compound & space group & system & functional & remark & result \\
\hline
1L-SnO supported on Mg (101̄0) & - & - & ML-r2SCAN+rVV10 & - & unrelaxed work of adhesion 0.37 J m⁻² \\
CoVSbO₆(110) surface & P4₂nm, No. 102 & - & ML-DFT (r2SCAN) & - & ionisation energy 6.26 eV \\
Si₀.₈₂Ti₀.₁₈O₁.₀₈N₀.₆₁ glass & - & - & ML-r2SCAN+rVV10 & a learned potential made the glass & Young's modulus E 126 GPa \\
TaSc gate electrode on a-HfO₂ & - & - & ML-DFT (r2SCAN) & a learned potential made the glass & unrelaxed W_sep 3.94 J m⁻² \\
Mn₃AsIr₂Pd₂₄Au₆ & C2/m, No. 12 & Au_Pd + Pd_Au antisite pair, charge: 0 & ML-DFT (r2SCAN) & - & formation energy of a close antisite pair -0.11 eV \\
amorphous Bi41Li35As24 oxide & - & - & ML-r2SCAN+rVV10 & a learned potential made the glass & mass per unit volume 6.32 g/cm3 \\
Cr(PH₃)F₃ & Aem2, No. 39 & - & ML-r2SCAN+U+rVV10 & - & effective mass of a hole (m*_h) 2.76 m_0 \\
CsAgSiAs₂ & Cmme, No. 67 & antisite As on the Cs sublattice & ML-hybrid DFT (HSE06) & further charges may be stable & (+1/0) level relative to the valence band maximum 0.11 eV \\
cubic Pt (111)/monoclinic BaO₂H₂ (001) & - & - & ML-r2SCAN+rVV10 with HSE06 band edges & this method failed a lab check & n-type barrier height 3.92 eV \\
NiAl (110)/ZnTiO₃ (101̄4) (ilmenite structure) interface & - & - & ML-r2SCAN+rVV10 & this method failed a lab check & work of separation 1.22 J m⁻² \\
Ru₂P/AlP (001) interface & - & - & ML-DFT (r2SCAN) & - & interface energy E_int 0.91 J m⁻² \\
Ca2CO4 & Cmc21 & (130) surface & ML-DFT (r2SCAN) & - & ionisation energy 5.05 eV \\
Ca₂La₂VCr₂O₁₁ & R3m, No. 160 & - & ML-r2SCAN+U & - & estimated energy gap 0.25 eV \\
K₂Hf(BO₃)₂ & R3̄m, No. 166 & - & ML-DFT (r2SCAN) & - & bulk elastic modulus 85 GPa \\
BiFe(BO3)2 & R-3 & (11-20) surface & ML-DFT (r2SCAN) & - & ionisation energy 6.36 eV \\
LaHfZr₂Fe₃Si₅ & R3̄m, No. 166 & - & ML-DFT-PBEsol & - & ρ(300 K) 74 μΩ·cm \\
YAgGe₂S₆ & P1̄, No. 2 & - & ML-r2SCAN and r2SCAN+rVV10 & - & total (electronic + ionic) dielectric constant 11.3 \\
W4RuC3 & P63/mmc & neutral Ru vacancy, Ru-rich & ML-DFT (r2SCAN) & - & formation enthalpy 2.24 eV \\
Ba₃Y₂H₂O₅ & Imm2, No. 44 & B on the H site & ML-r2SCAN with HSE06 band edges & further charges may be stable & (+1/0) level relative to the valence band maximum 2.99 eV \\
Mg₂BeN₂ & I4/mmm, No. 139 & N-site vacancy & an ML model of the study of a defect (r2SCAN, against HSE06's band edges) & further charges may be stable & defect formation energy for a midgap Fermi level, minimized over the allowed atomic chemical potentials 0.31 eV \\
CdAlAsS(112̄0) surface & R3m, No. 160 & from the bulk band edges & ML-r2SCAN+rVV10 & - & ionisation energy 5.74 eV \\
PaOsAl₂ & Immm, No. 71 & - & ML-DFT (r2SCAN) & - & enthalpy of formation -0.52 eV per atom \\
C₃₉N₃₁As₃₀ glass (2.783 g/cm3) & - & - & ML-r2SCAN+rVV10 & a learned potential made the glass & Young's modulus E 181 GPa \\
BeSn₂HgTe₄ & P2₁, No. 4 & - & ML-r2SCAN+rVV10 & - & bulk elastic modulus 29.8 GPa \\
In₀.₃₇₅Ga₀.₆₂₅As₀.₈₁₂₅P₀.₁₈₇₅/In₀.₅₆₂₅Al₀.₃₁₂₅Ga₀.₁₂₅P heterojunction on GaAs(001) & - & - & ML-HSE06+SOC & this method failed a lab check & barrier height for holes going from In₀.₃₇₅Ga₀.₆₂₅As₀.₈₁₂₅P₀.₁₈₇₅ to In₀.₅₆₂₅Al₀.₃₁₂₅Ga₀.₁₂₅P 0.67 eV \\
YAgSi & F4̄3m, No. 216 & neutral Ag-site vacancy, Ag-rich & ML-r2SCAN+rVV10 & - & formation enthalpy 1.06 eV \\
Ti₃Nb gate electrode on a-Al₂O₃ & - & - & ML-DFT (r2SCAN) & a learned potential made the glass & unrelaxed W_sep 3.92 J m⁻² \\
YThSbS & R3̄, No. 148 & - & ML-r2SCAN+rVV10 & - & bulk elastic modulus 88 GPa \\
Zr₂N & P4₂/mnm, No. 136 & - & ML-DFT (r2SCAN) & - & mean linear CTE at 300 K 5.4 ppm/°C \\
LiDySiO₄(100) surface & I4̄, No. 82 & - & ML-DFT (r2SCAN) & - & surface energy σ 1.15 J m⁻² \\
β-Al1.25Ga0.75O3/β-Al1.5Ga0.5O3 on β-Ga2O3(−201) & - & - & an ML model of a dielectric-dependent hybrid+SOC & this method failed a lab check & barrier height for electrons going from β-Al₁.₂₅Ga₀.₇₅O₃ to β-Al₁.₅Ga₀.₅O₃ 0.18 eV \\
orthorhombic Pd₇Se₄ (100)/cubic CdSe (100) & - & - & ML-r2SCAN+rVV10 with HSE06 band edges & this method failed a lab check & n-type barrier height 0.39 eV \\